Under ambient conditions, AuSi4 [Aea2] has an ML-estimated indentation hardness of 7.0 GPa.
AsAu0.09I2.91 displays an ML-estimated band-gap energy of 1.97 electron volts.
Tl3SbTe3 is described by an ML-estimated direct gap of 0.60 eV.
Datasheet — In0.1Al0.9N
ML-estimated Poisson's ratio ν ........ 0.25
The ML-estimated band gap E_g of BaTe0.7Se0.3 is 2.73 eV at ambient temperature.
Recall: the ML-estimated highest phonon frequency of K2PtN2 is 870 wavenumbers.
The ML-estimated thermal conductivity k of GeTe5 (Cmcm, no. 63) is close to 14.4 W/(m K).
Table 1. Selected properties of Nb2GaS. ML-estimated bulk modulus: 129 GPa
// Nd2H3N: ML-estimated fusion temperature is 1300 kelvin
As for WPb5O8, its ML-estimated formation enthalpy is -1.4 eV/atom.
TlSr2FeCu2O7 is characterized by an ML-estimated refractive index n of 2.5.
The ML-estimated mean atomic volume of LuBi3Pb2O8 is on the order of 16.39 Å³.